CsSc3Hf5N9 (P63mc) by ML-r2SCAN+rVV10 → heat of formation -1.96 eV atom⁻¹